Machine-learning estimates, not calculations

orthorhombic Ti3B4(001)/hexagonal MoS2(0001) stack; estimated r2SCAN+rVV10 (remark: this method failed a lab check: work of separation); ideal work of separation (W_sep) 1.48 J m⁻²
D03 Fe3Al(100)/zinc-blende AlSb(110) stack; estimated r2SCAN+rVV10 (remark: this method failed a lab check: work of separation); ideal work of separation (W_sep) 2.04 J m⁻²
layered antiperovskite Na4OI2(001)/pyrochlore Ca2Ta2O7(100) stack; estimated r2SCAN+rVV10; ideal work of separation (W_sep) 0.45 J m⁻²
monoclinic BiVO4(010)/cubic RbI(110) stack; estimated r2SCAN+rVV10; ideal work of separation (W_sep) 0.34 J m⁻²
monoclinic TaSe3(001)/hexagonal Nb3S4(10-10) stack; estimated r2SCAN+rVV10; ideal work of separation (W_sep) 1.6 J m⁻²
ferroelectric orthorhombic HfO2(110)/cubic SrF2(110) stack; estimated r2SCAN+rVV10; ideal work of separation (W_sep) 1.39 J m⁻²
pyrite-type PdAs2(100)/tetragonal Ir3Si(001) stack; estimated r2SCAN+rVV10; ideal work of separation (W_sep) 3.21 J m⁻²
fcc Th(100)/cubic HoTl(100) stack; estimated r2SCAN+rVV10; ideal work of separation (W_sep) 2.35 J m⁻²
tetragonal HfSiS(001)/CsCl-type PrCd(100) stack; estimated r2SCAN+rVV10; ideal work of separation (W_sep) 1.54 J m⁻²
tetragonal CoPt(001)/rock-salt CdO(100) stack; estimated r2SCAN+rVV10 (remark: this method failed a lab check: work of separation); ideal work of separation (W_sep) 1.74 J m⁻²
B2 YAg(111)/loellingite FeAs2(001) stack; estimated r2SCAN+rVV10 (remark: this method failed a lab check: work of separation); ideal work of separation (W_sep) 2.99 J m⁻²
orthorhombic AuSn4(001)/cubic MgPd(110) stack; estimated r2SCAN+rVV10; ideal work of separation (W_sep) 1.71 J m⁻²
TaN(11-20) [P-6m2]/orthorhombic TiGe2(001) stack; estimated r2SCAN+rVV10; ideal work of separation (W_sep) 3.29 J m⁻²
bcc Ta(100)/hexagonal YGa2(10-11) stack; estimated r2SCAN+rVV10; ideal work of separation (W_sep) 2.83 J m⁻²
orthorhombic RbO(011)/trigonal La2O3(0001) stack; estimated r2SCAN+rVV10; ideal work of separation (W_sep) 0.26 J m⁻²
P-421c Pd4Se(100) on P63mc MoN(10-11); estimated r2SCAN+rVV10; ideal work of separation (W_sep) 3.16 J m⁻²